Surrogate-model predictions

| Crystal | Theory | Remark | Work of separation [J/m²] |
|---|---|---|---|
| LaRh(111)/TiAl(110) stack | ML-r2SCAN+rVV10 | - | 2.8 |
| P63mc Ru7B3(0001) on P4/mmm FeNi(100) | ML-r2SCAN+rVV10 | - | 5.02 |
| Pm-3m KMgF3(100) on F-43m YNiSb(100) | ML-r2SCAN+rVV10 | - | 0.65 |
| P-3m1 Co2AlSi2(0001) on R-3m SmSI(0001) | ML-r2SCAN+rVV10 | this method failed a lab check: work of separation | 0.18 |
| Pm-3m VIr3(100) on Fm-3m Au(111) | ML-r2SCAN+rVV10 | - | 4.05 |
| V(110)/Cs2TeCl6(111) stack | ML-r2SCAN+rVV10 | this method failed a lab check: work of separation | 2.19 |
| P6/mmm TiB2(10-11) on Fm-3m SrCl2(110) | ML-r2SCAN+rVV10 | this method failed a lab check: work of separation | 0.55 |
| R-3m RbDyO2(10-14) on Pnma Ca2Si(011) | ML-r2SCAN+rVV10 | - | 1.02 |
| Nb(110) on WO2(111) (tugarinovite structure) | ML-r2SCAN+rVV10 | this method has passed no lab check, and failed one on pairs that react | 3.11 |
| Ca2Al2O5(010)/LaYO3(001) stack | ML-r2SCAN+rVV10 | - | 1.83 |
| Pd4Se(110)/LaCu2(10-10) stack | ML-r2SCAN+rVV10 | - | 3.62 |
| Ti3AlC(100)/BiInO3(110) stack | ML-r2SCAN+rVV10 | this method failed a lab check: work of separation | 2.64 |
| YH2(111)/Au(111) stack | ML-r2SCAN+rVV10 | - | 2.3 |
| NbIr(110)/BeTe(100) stack | ML-r2SCAN+rVV10 | this method failed a lab check: work of separation | 2.52 |
| In(101) on TiSi2(001) (C54 structure) | ML-r2SCAN+rVV10 | this method has passed no lab check, and failed one on pairs that react | 1.67 |
| P4/mmm FePt(101) on C2/m In2Si2O7(110) | ML-r2SCAN+rVV10 | this method failed a lab check: work of separation | 1.35 |
| P63/mmc Hf(10-10) on P-3m1 ZrS2(0001) | ML-r2SCAN+rVV10 | this method failed a lab check: work of separation | 2.23 |
| Cu2SnTe3(010)/cubic TaN(100) stack | ML-r2SCAN+rVV10 | - | 0.96 |
| TiO(201)/CaSe(100) stack | ML-r2SCAN+rVV10 | this method failed a lab check: work of separation | 0.95 |
| Fm-3m Ca(110) on Pm-3m LaPd3(100) | ML-r2SCAN+rVV10 | - | 3.04 |
| LaSn3(110)/Pt(110) stack | ML-r2SCAN+rVV10 | - | 3.81 |
| P4/nmm BiOCl(001) on Fm-3m AgBr(100) | ML-r2SCAN+rVV10 | - | 0.52 |
| Fm-3m ZrB12(111) on Pm-3m YMg(100) | ML-r2SCAN+rVV10 | - | 4.41 |
| TaTe2(20-1)/ZrRu(110) stack | ML-r2SCAN+rVV10 | - | 1.85 |
| IrO2(110)/Ba2PbO4(001) stack | ML-r2SCAN+rVV10 | this method failed a lab check: work of separation | 0.98 |
| Zr2InN(0001)/Co2AlSi2(0001) stack | ML-r2SCAN+rVV10 | - | 4.21 |
| Sr(111) on tetragonal zirconia-structured HfO2(001) | ML-r2SCAN+rVV10 | this method failed a lab check: a work of adhesion's change between two substrates | 1.27 |
| ScB2(10-11)/Fe3Al2Si4(001) stack | ML-r2SCAN+rVV10 | - | 3.64 |
| β-Co(110)/Cu3VS4(110) stack | ML-r2SCAN+rVV10 | this method failed a lab check: work of separation | 2.15 |
| Fe3O4(100)/NiAl(110) stack | ML-r2SCAN+rVV10 | - | 1.81 |
| HfIr3(111)/Pd(100) stack | ML-r2SCAN+rVV10 | - | 4.46 |
| I4/mmm TiAl3(101) on I222 Ag2BaSnSe4(001) | ML-r2SCAN+rVV10 | this method failed a lab check: work of separation | 1.87 |